Neural-network predictions for real and hypothetical materials (not simulated directly).

With ML-r²SCAN with hybrid band edges, we obtain for an a-Ba₀.₉Si₀.₁O₁.₁ gate dielectric on 4H-SiC (remark: a learned potential made the glass; this method failed a lab check) a conduction-edge offset (Ba₀.₉Si₀.₁O₁.₁ relative to 4H-SiC) of -0.11 eV.

Calculations on an a-Be₀.₈Al₀.₂O₁.₁ gate dielectric on ML WS₂ with ML-r²SCAN with hybrid band edges (remark: a learned potential made the glass; this method failed a lab check) yield a conduction-edge offset (Be₀.₈Al₀.₂O₁.₁ relative to WS₂) of 3.10 eV.

With ML-r²SCAN with hybrid band edges, we obtain for amorphous B0.6Al0.4O1.5 on monolayer MoTe2 (remark: a learned potential made the glass; this method failed a lab check) a conduction-edge offset (B₀.₆Al₀.₄O₁.₅ relative to MoTe₂) of 2.33 eV.

With ML-r²SCAN with hybrid band edges, we obtain for an a-Er₂Zn₂O₅ gate dielectric on GaN (remark: a learned potential made the glass; this method failed a lab check; 4f levels left out) a conduction-edge offset (Er₂Zn₂O₅ relative to GaN) of 0.33 eV.